Approximate values: calculated results with some random noise added.

For vacancy-mediated Re diffusion on the Ta sublattice in cubic Ta (Im-3m, bcc), the approximate DFT (r2SCAN) max. ETS over solute jumps is 2.2 eV.
Our approximate r2SCAN+rVV10 with HSE06 band edges estimate of the conduction band lineup (film measured from the substrate) for half-Heusler LiZnN(110) with a cubic C(110) overlayer is about 3.71 eV.
Within the approximate DFT (r2SCAN) approximation, the migration energy barrier along the [0 1 0] direction for Cl migration by the interstitial mechanism in Al2O3 (C2/m, θ-phase, charge +1) takes the value about 0.09 eV.
Applied to a Sn–vacancy defect pair (Sn_Hf–V_Hf) in baddeleyite-type HfO2 (remark: the host may rearrange around Sn_Hf–v_Hf(0); Sn_Hf–v_Hf can rearrange into a lower defect; the host may rearrange around v_Hf(0)), approximate hybrid DFT (HSE06) gives the pairing energy (positive means attraction) for neutral pair from neutral constituents as -0.71 eV.
The entry for Si on C's site in 4H-SiC (P63mc) records the approximate DFT (r2SCAN) (+/0) donor level above the valence band as -0.25 eV.
The approximate DFT (r2SCAN) data give the upper bound on the 3D migration barrier for Zn migration by the interstitial mechanism in BeO (P63mc, wurtzite, charge +2) as 1.65 eV.
The pairing energy (positive means attraction) for C_Si^× + Sn_Si^× ⇌ (C_Si–Sn_Si)^× that approximate hybrid DFT (HSE06) assigns to a C–Sn defect pair (C_Si–Sn_Si) in diamond cubic Si is -0.1 eV.
Turning to Hf3Ag on amorphous Al2O3 (remark: a learned potential made the glass), the approximate DFT (r2SCAN) work of separation with slabs frozen at the interface geometry amounts to about 2.8 J m⁻².
Turning to a Li–H defect pair (Li_Al–H_i) in wurtzite AlN, the approximate hybrid DFT (HSE06) (0/-) acceptor level below the conduction band amounts to 4.9 eV.
The table lists the approximate DFT (r2SCAN) metastable (+/0) donor level above the valence band for a Cu–N defect pair (Cu_Zn–N_O) in wurtzite ZnO as 0.0 eV.
For Si on Al's site next to a vacancy of O in θ-Al2O3 (C2/m), approximate PBE0 gives the (0/-) acceptor level above the valence band as about 6.57 eV.
Q: What is the approximate r2SCAN+rVV10 with HSE06 band edges conduction band lineup (film measured from the substrate) for trigonal SrMg2As2(0001) with a cubic Cs2PbCl6(111) overlayer? A: about -0.19 eV.
The entry for the Zn0.25Cd0.75Te/CdTe heterojunction, coherently strained to (110)-oriented Hg0.4375Mg0.5625Te records the approximate HSE06 + spin-orbit coupling valence band lineup (first layer measured from the second layer) as about -0.02 eV.
Property: unrelaxed interfacial cleavage energy; system: single-layer PtSe2 contacted by TiN(110) (remark: the sheet didn't stay whole); approximate r2SCAN+rVV10 value: 1.94 J m⁻².
With exchange and correlation described by approximate DFT (r2SCAN), the interface segregation energy with respect to a bulk-like site in Si0.5Ge0.5 for the Si0.5Ge0.5/Si(001) interface containing Cl interstitials (0.84×10¹⁴ per cm²) (remark: the alloy is an ordered stand-in) is about -0.03 eV.
What does approximate hybrid DFT (HSE06) give for the max. ETS over solute jumps of vacancy-mediated Sn diffusion on the Mg sublattice in cubic MgO (Fm-3m, rock-salt, q = 0)? 3.31 eV.
In the approximate DFT (r2SCAN) description of a Si–Ta defect pair (Si_Zr–Ta_Zr) in baddeleyite (ZrO2), the pairing energy (positive means attraction) for Si_Zr^• + Ta_Zr^• ⇌ (Si_Zr–Ta_Zr)^•• is -0.03 eV.
